Machine-learning estimates, not calculations

Task: estimate the surrogate HSE06 result for the Lu_Hf-Re_Hf pair in hafnon, HfSiO4 (remark: shallow levels aren't counted).
Answer: 0/-1 ionization level above the VBM 4.28 eV